Approximate values: calculated results with some random noise added.

Property: migration barrier (in all three dimensions); system: Br migration by the interstitial mechanism in Y3Al5O12 (Ia-3d, garnet, charge +1); approximate DFT-HSE06 value: 0.70 eV.
When an interfacial Sc impurity occupying the Al, Ga or In site in the In0.5Al0.5P-on-In0.5Ga0.5P(001) heterostructure (at a coverage of 0.78 × 10¹⁴ atoms cm⁻²) is treated with approximate DFT-r2SCAN, the segregation energy (from the interior of In0.5Ga0.5P) is -0.02 eV.
Next is F-43m InP(110) on P63/mmc Al5C3N(0001), where approximate r2SCAN+rVV10 with HSE06 band edges puts the conduction offset (film less substrate) at about -0.9 eV.
Here the binding energy (positive if they attract) (between neutral defects) for a defect pair of the H interstitial and a vacant N site in wurtzite GaN (P63mc) is given by approximate DFT-HSE06 as about 2.45 eV.
Property: transition level above valence band (0/-2); system: a defect pair of a P atom occupying a Si lattice site and a La atom occupying a Zr lattice site in zircon-type ZrSiO4; approximate DFT-HSE06 value: about 5.25 eV.
Applied to Cu(001) on VB(111) (CrB structure), approximate r2SCAN+rVV10 gives the work of separation as 3.89 J/m².
For a system consisting of a defect pair of substitutional S and substitutional Ga in diamond cubic Si (Fd-3m), the approximate DFT-r2SCAN lowest energy found relative to the nearest pair (charge +1, 5.45 Å apart) is 0.91 eV.
As for 1L-BiTeCl/1L-In2Se3-oct, the electron barrier from the lower sheet into the upper with approximate r2SCAN+rVV10 with HSE06 band edges comes out at -0.35 eV.
The table lists the approximate DFT-HSE06 segregation energy (from the interior of Si) for substitutional Tl on the Si site at the GaP/Si(001) interface (at a coverage of 1.69 × 10¹⁴ atoms cm⁻²) as -0.73 eV.
[approximate r2SCAN+rVV10] The unrelaxed work of separation for monolayer MoSSe (Se side down) on TiS2 is about 0.32 J/m².
The transition level above valence band (0/-2) obtained with approximate DFT-HSE06 for interstitial O next to interstitial O in InGaZnO4 (P2/m, an ordered alloy) is 2.14 eV.
